{"formula": "ordered Rb₀.₅K₀.₅NaTe", "sg": "#99", "xc": "ML-DFT-HSE06", "ε∞": 3.85}
{"formula": "CsAgPSe₃", "sg": "#14", "xc": "ML-r2SCAN+rVV10", "enthalpy of formation [eV atom⁻¹]": -0.60}
{"formula": "amorphous P24Se57Te19", "xc": "ML-DFT-r2SCAN", "remark": "a learned potential made the glass", "zero-frequency dielectric constant": 14.6}
{"formula": "Sb12CrO33", "sg": "C2", "xc": "ML-DFT-HSE06", "estimated E_gap [eV]": 2.68}
{"formula": "P6₃/mmc Zr₂N₂S(0001)/Pmn2₁ Ag₃PS₄(100) junction", "xc": "ML-r2SCAN+rVV10 with HSE06 band edges", "valence band offset of Zr₂N₂S with respect to Ag₃PS₄ [eV]": 0.21}
{"formula": "LiZnPSe4", "sg": "I-4", "case": "interstitial Li", "xc": "ML-r2SCAN+rVV10 with HSE06 band edges", "remark": "further charges may be stable", "(0/1−) acceptor level above the valence band [eV]": 2.29}
{"formula": "Mg₇Cr₂₂Te₄₀", "sg": "#5", "case": "(10-1) facet", "xc": "ML-DFT-r2SCAN", "WF [eV]": 5.08}
{"formula": "Sr₄ZnNiIr₂O₁₂", "sg": "#2", "case": "point defect C_{O}", "xc": "ML-DFT-HSE06", "remark": "further charges may be stable", "(0/1−) acceptor level above the valence band [eV]": 1.50}
{"formula": "RuAl15C8", "sg": "P3m1", "xc": "ML-DFT-r2SCAN", "plasma frequency [eV]": 2.54}
{"formula": "CuMgCl₄·4H₂O", "sg": "#2", "xc": "ML-r2SCAN+rVV10", "remark": "without LO-TO splitting", "maximum zone-center phonon frequency (no LO-TO splitting) [cm⁻¹]": 3768}
{"formula": "Ba₂Y₂HfZrS₉", "sg": "#12", "case": "temperature: 300", "xc": "ML-r2SCAN+rVV10", "r2SCAN-BTE orientationally averaged lattice thermal conductivity at 300 K in the isotopically pure limit [W/mK]": 2.19}
{"formula": "Cu₃ScAl₂O₆", "sg": "#193", "case": "(11-22) facet", "xc": "ML-DFT-r2SCAN", "valence band maximum below the vacuum level [eV]": 4.61}
{"formula": "a-AsSbSe (atomic ratio As:Sb:Se = 11:4:85)", "xc": "ML-r2SCAN+D3", "remark": "a learned potential made the glass", "estimated bandgap energy with band tails omitted [eV]": 1.50}
{"formula": "Sr₀.₅Pb₀.₅Hf₀.₅Ti₀.₅O₃/BaTiO₃ heterostructure, (001) orientation, at the in-plane lattice constant of AgSbO₃", "xc": "an ML model of a dielectric-dependent hybrid+SOC", "remark": "this method failed a lab check", "conduction band offset of BaTiO₃ with respect to Sr₀.₅Pb₀.₅Hf₀.₅Ti₀.₅O₃ [eV]": -0.94}
{"formula": "GeNb₂O₇", "sg": "#14", "case": "point defect v_{Nb}", "xc": "ML-r2SCAN with HSE06 band edges", "remark": "further charges may be stable", "(0/1−) acceptor level above the valence band [eV]": 1.78}
{"formula": "CsGaO₂", "sg": "#166", "xc": "ML-DFT-r2SCAN", "static dielectric constant": 14.6}
{"formula": "CaTi₃N₄", "sg": "#166", "xc": "ML-DFT-r2SCAN", "compression modulus [GPa]": 234}
{"formula": "ZnAl₁₀O₁₆", "sg": "#8", "xc": "ML-r2SCAN+U", "estimated E_gap [eV]": 4.94}
{"formula": "Na₂Ca₃TcW₂F₁₈", "sg": "#31", "case": "neutral point defect v_{F}, at the F-rich extreme", "xc": "ML-r2SCAN+U", "formation energy [eV]": 5.05}
{"formula": "Li2CaSiO4", "sg": "I-42m", "case": "(001) surface", "xc": "ML-DFT-r2SCAN", "γ_surf [J/m^2]": 1.05}
{"formula": "Bi₃InSn₂Se₈", "sg": "#12", "case": "vanadium atom occupying a Bi lattice site", "xc": "ML-DFT-HSE06", "remark": "further charges may be stable", "(0/1−) acceptor level above the valence band [eV]": 0.35}
{"formula": "Mo₄IrPd₁₃Pt₁₂", "sg": "#164", "case": "(0001) facet", "xc": "ML-RPBE", "E_ads(H) from RPBE [eV]": -0.31}
{"formula": "a-Al–Sn–In–O (15 at.% Al, 12 at.% Sn, 10.5 at.% In and 62.4 at.% O)", "xc": "ML-r2SCAN+rVV10", "remark": "a learned potential made the glass", "density [g/cm3]": 5.54}
{"formula": "SrPS₄", "sg": "#2", "xc": "ML-DFT-r2SCAN", "ε_elec from r2SCAN": 4.41}
{"formula": "SrTe₄O₆", "sg": "#123", "xc": "ML-DFT-r2SCAN", "plasma frequency [eV]": 3.21}
{"formula": "lanthanum niobate (LaNbO₄)", "sg": "#15", "case": "point defect Zr_{La}, optimal growth conditions for forming the defect", "xc": "ML-r2SCAN with HSE06 band edges", "remark": "further charges may be stable", "formation energy with the Fermi level at midgap [eV]": -0.31}
{"formula": "ZrAl₃ contact to GaN(000-1)", "xc": "ML-DFT-r2SCAN", "energy per unit interface area [J/m^2]": -0.14}
{"formula": "La₂ZnSn₂", "sg": "#12", "case": "neutral point defect v_{La}, at the La-rich extreme", "xc": "ML-DFT-r2SCAN", "formation energy [eV]": 3.25}
{"formula": "Ta2WMo2O14", "sg": "C2/m", "xc": "ML-r2SCAN+rVV10", "enthalpy of formation [eV atom⁻¹]": -2.51}
{"formula": "a-Sn–In–Zn–Ba–O (17.5 at.% Sn, 9 at.% In, 6.6 at.% Zn, 5.8 at.% Ba and 61 at.% O)", "xc": "ML-r2SCAN+rVV10", "remark": "a learned potential made the glass", "density [g/cm3]": 6.29}
{"formula": "lithium cadmium vanadate (LiCdVO₄)", "sg": "#63", "case": "(010) facet, from the bulk band edges", "xc": "ML-r2SCAN+U", "valence band maximum below the vacuum level [eV]": 8.07}
{"formula": "a-Si–La–Zr–O (14.5 at.% Si, 12 at.% La, 8.8 at.% Zr and 64.7 at.% O)", "xc": "ML-DFT-r2SCAN", "remark": "a learned potential made the glass", "zero-frequency dielectric constant": 15.0}